Rough figures, taken from calculations and perturbed at random

| crystal | symmetry | case | functional | remark | result |
|---|---|---|---|---|---|
| monoclinic hafnium(IV) oxide | P21/c | Mg(Hf)-Lu(Hf) associate | approximate HSE06 | the host may rearrange around Lu_Hf–Mg_Hf(+2); the host may rearrange around Lu_Hf–Mg_Hf(+1) | ε(2+/1+) − E_v -0.22 eV |
| wurtzite AlN | P63mc | Ge on Al's site | approximate HSE06 | - | ε(1+/1-) − E_v 4.58 eV |
| GaSb | F-43m | Al migration by the interstitial mechanism, zinc-blende, charge +1 | approximate r²SCAN | - | 3D migration energy barrier E_m 2 eV |
| 2H-MoS2 | P63/mmc | Re on Mo's site next to Se on S's site | approximate HSE06 | the donor level of Re_Mo is probably too deep | E_b (Re(Mo)^{1+} + Se(S)^{0} → (Re(Mo)-Se(S))^{1+}, energy released on pairing) -0.17 eV |
| cubic yttrium sesquioxide | - | H(i)-Zr(Y) associate | approximate HSE06 | - | ε(2+/0) − E_v 3.1 eV |
| Si (elemental silicon) | - | vacancy-mediated S diffusion on the Si sublattice, charge state +1, unpaired electrons: 1 | approximate HSE06 | The lowest form's or the saddle's largest moves, in the smaller cell and then in HSE06, add up to over 0.8 Å, so HSE06's value is less sure | 3D migration energy barrier E_m 1.82 eV |
| β-Ga2O3 | C2/m | Li on Ga's site next to Li on Ga's site | approximate HSE06 | Li_Ga–Li_Ga(-4) may not be converged | E_b (Li(Ga)^{2-} + Li(Ga)^{2-} → (Li(Ga)-Li(Ga))^{4-}, energy released on pairing) -1.73 eV |
| bixbyite diindium trioxide | Ia-3 | V(In)-Si(In) associate | approximate HSE06 | the host may rearrange around Si_In–v_In(+3); v_In(+2) can rearrange into a lower defect; the host may rearrange around v_In(+2) | E_b (Si(In)^{1+} + V(In)^{2+} → (Si(In)-V(In))^{3+}, energy released on pairing) 0.86 eV |
| BN (boron nitride) | P63/mmc | interstitial Ag (Ag(i)) diffusion, hexagonal, charge state +1 | approximate HSE06 | - | (0 0 1) in-plane migration barrier 0.34 eV |
| alpha-aluminum(III) oxide | - | La(Al)-Ge(Al) associate | approximate HSE06 | - | E_b (Ge(Al)^{1-} + La(Al)^{0} → (Ge(Al)-La(Al))^{1-}, energy released on pairing) 0.61 eV |
| m-zirconium(IV) oxide | - | Ta(Zr)-Sc(Zr) associate | approximate HSE06 | - | E_b (neutral pair from neutral constituents, energy released on pairing) 4.68 eV |
| α-quartz germanium(IV) oxide | P3121 | H(i)-N(O) associate | approximate HSE06 | - | E_c − ε(1+/0) 3.67 eV |